Machine-learning estimates, not calculations

[estimated r²SCAN+rVV10] trirutile MgSb2O6(001)/zircon-type HfSiO4(101) interface: interface separation energy = 1.71 J/m2